Machine-learning estimates, not calculations

We ran ML-HSE06 on Ta in place of one C atom paired with a Co interstitial in 4H-SiC (P63mc) (remark: shallow levels aren't counted) and found that its +1/0 charge-state transition energy above the VBM is 2.26 eV.

When one C atom in place of a host Al atom paired with one Ga atom in place of a host O atom at nearest-neighbour distance in alpha-Al2O3 is calculated with surrogate HSE06, the E_B (neutral) is 4.76 eV.

When I on O's site next to Ti on Hf's site in monoclinic HfO2 (P21/c) is calculated with surrogate HSE06, the energy released by the reaction I_O(+7) + Ti_Hf(0) → I_O–Ti_Hf(+7) is 1.06 eV.

When Mn replacing a Ga atom next to Zn replacing a Ga atom in wurtzite GaN is calculated with surrogate HSE06, the binding energy (positive if they attract) (Mn_Ga(+1) + Zn_Ga(-1) → Mn_Ga–Zn_Ga(0)) is 0.67 eV.